Machine-learning estimates, not calculations

{"compound": "monoclinic HfO2", "system": "In substituting for Hf next to Ag on the Hf sublattice", "method": "ML-estimated HSE06", "remark": "shallow levels aren't counted", "-2/-3 charge-state transition energy above the VBM [eV]": 2.11}
{"compound": "zincblende ZnS", "space_group": "F-43m", "system": "As at the Zn position next to a vanadium interstitial", "method": "surrogate HSE06", "remark": "shallow levels aren't counted", "donor level (+1/0) above E_v [eV]": 1.79}
{"compound": "alpha-SnO", "space_group": "P4/nmm", "system": "Na in place of one Sn atom paired with a F interstitial", "method": "ML-predicted HSE06", "remark": "shallow levels aren't counted", "transition level for -1/-2 relative to the VBM [eV]": 0.42}
{"compound": "wurtzite AlN", "system": "complex of a C atom occupying a N site and Sr in place of one Al atom", "method": "ML-estimated HSE06", "remark": "shallow levels aren't counted", "(0/-1) level measured from the valence band maximum [eV]": 1.62}
{"compound": "wurtzite ZnO", "space_group": "P63mc", "system": "one Nb atom in place of a host Zn atom adjacent to Na on the Zn sublattice", "method": "ML-predicted HSE06", "remark": "shallow levels aren't counted", "thermodynamic charge transition level (+2/+1) from the valence band [eV]": 1.95}
{"compound": "cubic Y2O3", "space_group": "Ia-3", "system": "substitutional As on the Y sublattice next to Si on the Y site", "method": "surrogate HSE06", "remark": "shallow levels aren't counted", "transition level above valence band (-1/-3) [eV]": 4.78}
{"compound": "β-Si3N4", "system": "Ca_Si substitution paired with Ti replacing a Si atom", "method": "ML-estimated HSE06", "remark": "shallow levels aren't counted", "transition level for -2/-3 relative to the VBM [eV]": 4.91}
{"compound": "β-Ga2O3", "system": "Be_Ga-Re_Ga complex", "method": "surrogate HSE06", "remark": "shallow levels aren't counted", "ε(+3/+2) − E_V [eV]": 0.91}